Values estimated by a neural network for known or invented materials (not first-principles results):

With ML-r2SCAN+rVV10 with HSE06 band edges, we obtain for Fm-3m NaBr(110) on R-3m CdCl2(0001), fit 2 a valence-band edge of NaBr above that of CdCl2 of 2.00 eV. Calculations on amorphous Sn49Si28Co23 oxide with ML-r²SCAN (remark: a learned potential made the glass) yield a static dielectric constant of 10.7. With ML-r2SCAN with HSE06 band edges, we obtain for interstitial Ba in Ba2Zr3O8 (C2/m) (in the growth that favours it most) (remark: further charges may be stable) an E_form (EF at midgap) of -0.05 eV. With ML-r2SCAN+rVV10, we obtain for PdTl2B (R3m, No. 160) a bulk modulus of 52 GPa. With ML-r²SCAN, we obtain for Ca3HfO5 (P-1, No. 2) a shear modulus μ of 66 GPa. With ML-r2SCAN+rVV10, we obtain for ZrGe(001) (Pnma) with a Li2ZrF6(10-10) (P-31m) overlayer (remark: this method failed a lab check) an interfacial work of separation of 0.65 J m-2. Calculations on SrCa7Zn14GeAu8 (R3m, No. 160) with ML-r²SCAN yield a heat of formation of -0.51 eV per atom. With ML-r2SCAN+rVV10, we obtain for single-layer PbI2 on a RuO2(110) electrode an unrelaxed W_sep of 0.29 J m-2. With ML-r2SCAN+rVV10, we obtain for Na2UO4 (P2/m, No. 10) an average electron effective mass of 15.7 m₀. Calculations on germanium on the zinc site (Ge(Zn)) in MgZnGe2P4 (I-4, No. 82) with ML-r2SCAN with HSE06 band edges (remark: further charges may be stable) yield a (+/0) level relative to the valence band maximum of 1.35 eV. Calculations on Ti3NbN2 (100) (Cmcm, No. 63) with ML-RPBE yield an Ead of H using RPBE of -1.05 eV. Calculations on amorphous Fe92N6C2 with ML-r²SCAN (remark: a learned potential made the glass) yield a density of 7.50 g/cc.